A fitted model's guesses for real and hypothetical materials (not first-principles results).

According to ML-DFT (r2SCAN), a-Si0.65Ta0.27La0.08O2.095 (remark: a learned potential made the glass) has a formation energy E_f of -2.99 eV/atom. According to ML-DFT (r2SCAN), a-GeYLaOxNy (Ge:Y:La = 78:15:7, O:N = 64:36) (remark: a learned potential made the glass) has a formation energy E_f of -1.82 eV/atom. According to ML-r2SCAN+D3, amorphous Ge14Si9Te77 (remark: a learned potential made the glass) has a formation energy E_f of 0.07 eV/atom. According to ML-DFT (r2SCAN), amorphous Ga61Sc29La10 oxynitride with 19% N (remark: a learned potential made the glass) has a formation energy E_f of -2.41 eV/atom. At the ML-r2SCAN+D3 level, a-Ge0.07Si0.08As0.23Te0.48Se0.14 (remark: a learned potential made the glass) shows a formation energy E_f of 0.03 eV/atom. At the ML-DFT (r2SCAN) level, a-SiAlYOxNy (Si:Al:Y = 62:31:7, O:N = 60:40) (remark: a learned potential made the glass) shows a formation energy E_f of -2.22 eV/atom. According to ML-r2SCAN+D3, a-Ge0.3As0.25Te0.1Se0.35 (remark: a learned potential made the glass) has a formation energy E_f of -0.03 eV/atom. At the ML-r2SCAN+D3 level, a-Ge0.39Si0.08Te0.25Se0.28 (remark: a learned potential made the glass) shows a formation energy E_f of -0.06 eV/atom. According to ML-DFT (r2SCAN), a-Al0.51Ta0.31Sn0.18O1.9 (remark: a learned potential made the glass) has a formation energy E_f of -2.84 eV/atom. According to ML-DFT (r2SCAN), amorphous Si40Al30La30 oxide (remark: a learned potential made the glass) has a formation energy E_f of -3.25 eV/atom. According to ML-r2SCAN+D3, amorphous Ge23As12Te65 (remark: a learned potential made the glass) has a formation energy E_f of 0.08 eV/atom. At the ML-DFT (r2SCAN) level, amorphous Si57Al28Ti15 oxynitride with 11% N (remark: a learned potential made the glass) shows a formation energy E_f of -2.75 eV/atom.